ML-HSE06 with spin–orbit coupling gives the In0.3125Al0.3125Ga0.375As0.3125P0.6875/Hg0.1875Cd0.125Mg0.6875Se heterojunction on Si0.21875Ge0.78125(110) (remark: this method failed a lab check) a conduction-band offset (Hg0.1875Cd0.125Mg0.6875Se minus In0.3125Al0.3125Ga0.375As0.3125P0.6875) of -0.55 eV.

ML-r2SCAN+rVV10 gives amorphous Al17.8Si10.2Ti8.3O63.7 (remark: a learned potential made the glass) an energy of formation ΔEf of -3.14 eV/atom.

ML-r2SCAN+rVV10 with HSE06 band edges gives S on the Ga site (S(Ga)) in GaAl2P3 [Cc] (optimal growth conditions for forming the defect) (remark: further charges may be stable) an energy of defect formation with the Fermi level at the gap centre of 3.36 eV.

ML-r2SCAN+rVV10 gives Hf(0001) on TiC(110) (rock salt structure) (remark: this method failed a lab check) a work of separation of 5.36 J/m^2.

ML-r2SCAN with HSE06 band edges predicts that a TaNi3 contact on GaP(110) (remark: this method failed a lab check) has a ΦBn of 1.21 eV.

ML-DFT (r2SCAN) predicts that La6SbP3S2 [C2/m] has a predicted energy gap of 0.00 eV.

ML-r2SCAN with HSE06 band edges predicts that a missing N atom (v(N)) in HfTi2N4 [C2/c] (remark: further charges may be stable) has a (0/+) donor level above the valence band of 1.44 eV.

ML-HSE06 with spin–orbit coupling predicts that the AlAs0.125P0.875/In0.5Al0.5As0.5P0.5 heterojunction on GaP0.3125Sb0.6875(001) (remark: this method failed a lab check) has a valence-band offset (AlAs0.125P0.875 minus In0.5Al0.5As0.5P0.5) of -0.16 eV.